crystal, symmetry, method, estimated E_g [eV]
Ba2SrAu, Pnna, ML-r²SCAN, 0.00
Gd4TaNb3O16, Pmm2, ML-r²SCAN, 3.65
V4Sn3, I4/mmm, ML-vdW-DF3-opt2, 0.00
ScReMn6, Fm-3m, ML-r²SCAN, 0.00